Crystal & Space group & Theory & Surface formation energy [J/m²] \\
\hline
(114)-oriented tetragonal CsK$_2$AgO$_2$ surface & #139 & ML-r2SCAN meta-GGA & 0.36 \\